Surrogate-model predictions

According to surrogate r2SCAN+rVV10, R-3m PtCoO₂ (0001)/I4/mmm Rb₂HgO₂ (001) (remark: this method failed a lab check: work of separation) has a work of separation of 0.96 J/m².

At the surrogate r2SCAN+rVV10 level, Pm-3m YPd₃ (100)/F-43m gallium arsenide (100) (remark: this method failed a lab check: work of separation) shows a work of separation of 2.89 J/m².

At the surrogate r2SCAN+rVV10 level, Pm-3m ruthenium aluminide (110)/Fm-3m platinum (111) shows a work of separation of 4.83 J/m².

According to surrogate r2SCAN+rVV10, Cmcm barium zinc oxysulfide (010)/R-3m copper aluminum oxide (01-12) has a work of separation of 0.98 J/m².